Rough figures, taken from calculations and perturbed at random

β-Si3N4, single Si atom replacing N paired with one H atom in an interstitial position at nearest-neighbour distance by approximate HSE06 => binding energy with pair and constituents neutral 3.61 eV
ferroelectric orthorhombic HfO2, Ta on Hf's site next to Zr on Hf's site by approximate HSE06 (remark: some electrons of Ta_Hf(-3) may be the host's own) => complex binding energy, Ta_Hf(-3) + Zr_Hf(0) → Ta_Hf–Zr_Hf(-3) 0.03 eV
α-quartz GeO2, H interstitial and Si at a site normally held by Ge on neighbouring sites by approximate HSE06 => binding energy for E_F pinned at mid-gap -0.2 eV
crystalline InGaZnO4, with Ga and Zn ordered in rows, N-on-O substitution in the first coordination shell of the O vacancy by approximate HSE06 => reaction energy gain for N_O(0) + v_O(+2) → N_O–v_O(+2) -0.34 eV
quartz (SiO2) [P3221], Mg on Si's site next to Sn on Si's site by approximate HSE06 => binding energy (positive if they attract) (Fermi level at mid-gap) -0.14 eV